Machine-learning estimates for real and hypothetical materials (not first-principles results).

Compound & Space group & Functional & ω$_{p}$ [eV] \\
\hline
Ca2CoSb2Pd2Ru & P63/mmc & ML-r²SCAN & 2.80 \\
AgScIn & P6$_{3}$/mmc & ML-r²SCAN & 4.65 \\
Pd$_{5}$Sn$_{7}$ & P2$_{1}$/c & ML-r²SCAN & 4.22 \\
TiPtCuZn & F$\bar{4}$3m & ML-r²SCAN & 3.98 \\
GaPdPtSn & P4mm & ML-r²SCAN & 6.50 \\
Ba$_{4}$Ni$_{2}$Ag$_{5}$Pd$_{5}$ & P4/m & ML-r²SCAN & 2.37 \\
La$_{9}$Sn$_{4}$IrRh$_{2}$S$_{2}$ & I4mm & ML-r²SCAN & 1.73 \\
Sr$_{8}$Pd$_{2}$Au & C2/m & ML-r²SCAN & 2.19 \\
ScSnTe3 & P21/m & ML-r2SCAN+rVV10 & 2.13 \\
La$_{2}$MgTh$_{4}$Fe$_{3}$ & P$\bar{4}$m2 & ML-r²SCAN & 2.65 \\
TaFeSn$_{4}$ & P4/nbm & ML-r²SCAN & 3.04 \\
UMn$_{9}$Si$_{5}$ & P2/c & ML-r²SCAN & 1.55 \\
Ag6S5 & C2/m & ML-r2SCAN+rVV10 & 2.66 \\
Pt$_{3}$Zn$_{4}$ & I4/mmm & ML-r²SCAN & 6.77 \\
FePd$_{15}$Sn$_{4}$ & P4/mmm & ML-r²SCAN & 2.30 \\
Sr4Sc6As4Pd9Rh3 & I4/mmm & ML-r²SCAN & 2.87 \\